Sc3In5O12 in Ia-3d was studied in ML-r2SCAN meta-GGA, where its hole polaron mass equals 7 m_e.
Within ML-r2SCAN+rVV10, C7H13AsO2S2 in P21 is found to have a bulk over shear modulus of 1.9.
CoIrTi2 in Fm-3m was studied in ML-r2SCAN meta-GGA, where its mean interband ε2 from 800 to 2500 nm equals 25.
Within ML-r2SCAN+rVV10, LaAcAsSe in R3m is found to have a width of hyperbolic range of 0.00 eV.
Na4Li8Se3 in P-3 was studied in ML-r2SCAN meta-GGA, where its estimated band gap with spin-orbit coupling equals 0.0 eV.
Sr2Ru3O9 in I23 was studied in ML-r2SCAN meta-GGA, where its elastic constant (C44) equals 40 GPa.
Within ML-r2SCAN+rVV10, La3HfBi4 in Cmmm is found to have a lowest plasma frequency of 2.8 eV.
Cs2LiPuCl6 in Fm-3m was studied in ML-r2SCAN+U+rVV10, where its distance to the next valence band of its spin equals 0.24 eV.
Within ML-r2SCAN+rVV10 with HSE06 band edges, the Ta4AlC3 (0001) [P63/mmc]/SrCaSn (001) [Pnma] contact (remark: this method failed a lab check) is found to have a hole barrier of 0.3 eV.
Within ML-r2SCAN meta-GGA, MgGe2O5 in C2/c is found to have a hole density of states mass of 4 m_e.
Pd3Cu2Al in Fd-3m was studied in ML-r2SCAN meta-GGA, where its unscreened plasma energy of free electrons equals 5.0 eV.
V20RuRh3W16 in P4/mmm was studied in ML-r2SCAN meta-GGA (remark: probably metallic, and in good metals electrons carry most of the heat), where its minimum lattice thermal conductivity equals 1.0 W/(m K).
SbAs2O6 in P1 (at 300 K) was studied in ML-r2SCAN+U, where its frequency below which heat is carried (50%) equals 43 cm-1.
Within ML-r2SCAN meta-GGA, Pr3InNi2Pt2Au in Fmmm is found to have a width of hyperbolic range of 0.00 eV.
glassy Te43Se42Sb15 was studied in ML-r2SCAN+rVV10 (remark: a learned potential made the glass), where its mean coordination equals 2.
Within ML-r2SCAN+rVV10 and r2SCAN, K2HgHCl5 in Cmc21 is found to have a strongest infrared line of 1238 cm-1.
Within ML-r2SCAN meta-GGA, V6Ga5Rh in Immm is found to have a states at Fermi level of 0.45 per eV per atom.
Rb5AgSb2 in R-3m was studied in ML-r2SCAN+rVV10, where its estimated least direct gap with spin-orbit coupling equals 1.2 eV.
Within ML-r2SCAN meta-GGA, C14H13NIS in Imm2 is found to have a r2SCAN gap without the coupling of 2.4 eV.
Within ML-r2SCAN meta-GGA, Ba3GeMg in Pm-3m is found to have a hydrostatic bulk modulus of 20 GPa.
K4Ce3YS8 in R-3m was studied in ML-r2SCAN meta-GGA, where its distance to the next valence band of its spin equals 0.00 eV.
Ta2NiGa in P4/mmm was studied in ML-r2SCAN meta-GGA, where its reflectance (650 nm) equals 56 %.
Sc3NiMg2Al3 in P-62m was studied in ML-r2SCAN meta-GGA, where its mean sound speed equals 4.3 km/s.
Within ML-r2SCAN meta-GGA, InGaAl2O6 in C2/c (at 300 K) is found to have a lattice thermal conductivity (c) of 7 W/(m K).